At the ML-DFT-r2SCAN level, AlSnP3 (space group Pnma, no. 62) shows a r2SCAN electronic dielectric constant of 14.8.

According to ML-DFT-r2SCAN, Cs2Ba6SnSb4P10 (space group C2/c, no. 15) has a r2SCAN electronic dielectric constant of 7.55.